Machine-learning estimates, not calculations

{"compound": "cubic YPd3(111) with a cubic LuRh2(110) overlayer", "method": "estimated r2SCAN+rVV10", "work of separation W_sep [J/m²]": 3.17}